Migration of the Fe vacancy in FeUCsSb5Se4 (space group Pmmn) (path: the easiest) was studied in ML-r²SCAN+rVV10 on a learned potential's paths, where its migration barrier equals 1.49 eV.

a PdTe2 contact to single-layer GeS was studied in ML-r²SCAN+rVV10, where its unrelaxed work of separation equals 0.34 J/m².

Np2Pd6Pt3W6 (space group Immm) was studied in ML-r2SCAN meta-GGA, where its plasma frequency equals 2.82 eV.

Within ML-r²SCAN+rVV10, NpCl4 (space group P-1) is found to have a hole mass of 14.9 m_e.

Pt(001) on Li2SiO3(100) (lithium metasilicate structure) was studied in ML-r²SCAN+rVV10 with HSE06 band edges, where its electron barrier equals 3.98 eV.

P replacing Si (P_Si) in ordered Ge0.75Si0.25O2 (space group P3_221) (in the growth that favours it most) was studied in ML-r²SCAN with HSE06 band edges (remark: further charges may be stable), where its formation energy with Fermi level in mid gap equals -0.65 eV.

Within ML-r2SCAN meta-GGA, a MgBi2O4(0 0 1) slab (space group C2/m) is found to have an ionization potential of 5.55 eV.

a RhGa/Ge(110) stack was studied in ML-r2SCAN meta-GGA, where its interface energy equals 0.75 J/m².

CrSnS3 (space group R-3) was studied in ML-HSE06 hybrid DFT, where its predicted band gap equals 0.99 eV.

Within ML-r²SCAN+rVV10, NiGe(101) (Pnma) on an AgCuS(010) (Cmcm) substrate (remark: this method failed a lab check) is found to have a work of separation of 1.64 J/m².

C9H6Fe3O9 (space group P21/m) was studied in ML-r²SCAN+rVV10, where its mean electron effective mass equals 6.9 electron masses.

Within ML-r²SCAN+U, with HSE06's ε∞, Ti2FeNa4O7 (space group Cc) is found to have a static dielectric constant of 18.5.